To the reader: each result here is what a machine-learned model estimates the named functional would give, not a calculation or measurement. Some random noise has been added.

For the Au_i defect at an interface site in the Nb3Ge/SiGe (110) stack (remark: an idealized interface), the best-site segregation energy (interface minus semiconductor interior) at the ML-predicted DFT-r2SCAN level of theory is -2.7 eV.
If ML-predicted r2SCAN+rVV10 is used for Au (111) on VC (001) with C at a dose of 8.2e14 cm^-2 trapped beneath the film (remark: this method has passed no lab check, and failed one on pairs that react), the resulting separation energy per unit area (after relaxation, impurity kept on the side that minimizes the energy) is 0.8 J/m².
Estimated pair binding energy for neutral defects (energy cost of separating the pair) for the Bi_Zn–Sb_Zn pair in cubic zinc selenide (ML-predicted DFT-HSE06): about 0.8 eV.
According to ML-predicted DFT-r2SCAN, the energy of segregation (dopant at the optimal interface site minus dopant in the semiconductor) for amorphous Hf0.5Zr0.5O1.45N0.36 on Si (001) with one H atom in an interstitial position at the interface (remark: an idealized interface; a learned potential made the glass) equals -1.2 eV.
Entry for As at a site normally held by Ge at the junction of PdIn and Ge (001) (remark: an idealized interface): ML-predicted DFT-r2SCAN minimum segregation energy (interface minus semiconductor interior, at the most favourable site) = -0.9 eV.
For the Pdᵢ–Zr_Ge center in zinc-blende Si₀.₅Ge₀.₅ (alloy with ordered site occupancy), we find the ML-predicted DFT-HSE06 E_bind (energy released on pairing) for neutral pair from neutral constituents to be 2.37 eV.
ML-predicted r2SCAN+rVV10 relaxed adhesion energy (work per area to split the interface, minimized over which surface keeps the impurity) for VN (001) covered first with 2/3 ML of Mg and then with Pt (111) (remark: this method has passed no lab check, and failed one on pairs that react): 2.1 J/m².
Our ML-predicted DFT-HSE06 estimate of the binding energy (neutral pair from neutral constituents, > 0 is attractive) for the Na_Si–F_Ge complex in zinc-blende GeSi (ordered alloy) is about 3.5 eV.
At the ML-predicted DFT-HSE06 level, the binding energy (neutral defects, positive means attraction) for Zrᵢ–Zrᵢ in β-Si₃N₄ is about 1.0 eV.
For the work of separation (relaxed separated slabs minus the joined interface, per unit area, with the impurity on its preferred side) of the Pt (111)-on-α-cristobalite-structured SiO2 (001) interface carrying an amount of Cl equivalent to 0.45 ML (remark: not checked against measurements), ML-predicted DFT-r2SCAN yields 0.68 J/m².
We report the ML-predicted DFT-HSE06 E_b (neutral defects, positive if bound) for the W_{Ca}-Mn_{Ca} complex in cubic calcium difluoride (#225) as 0.9 eV.
For Se on O's site next to interstitial Ti in tetragonal SrTiO3 (I4/mcm), we find the ML-predicted DFT-HSE06 complex binding energy for neutral pair from neutral constituents (positive = bound) to be about 0.8 eV.
If you need the segregation energy (energy change on moving the dopant from inside the semiconductor to its most stable interface site) for a single Sc interstitial where Pt2Si (ThH2 type) meets Si (111) (remark: an idealized interface), ML-predicted DFT-r2SCAN gives -3.0 eV.
ML-predicted DFT-HSE06 puts the association energy (neutral defects, positive = bound) for the calcium-chlorine pair (Ca_Ce–Cl_i) in fluorite ceria at about 0.9 eV.
For reference, the ML-predicted DFT-HSE06 interstitial binding energy (relative to the existing neutral cluster and a distant neutral interstitial, positive if bound) for Zr at an interstitial site held at a cluster of two Zn substituted next to a vacancy in silicon-I is about 3.05 eV.
The ML-predicted DFT-r2SCAN number for the bulk-to-interface segregation energy of Sb occupying one Ge site where VSi2 meets Ge (111) (remark: an idealized interface) is about -1.1 eV.
The predicted binding energy of the complex (neutral defects, positive means attraction) for Cd on Ge's site next to S on Si's site in zinc-blende SiGe (F-43m, an ordered alloy), using ML-predicted DFT-HSE06, is 2.6 eV.
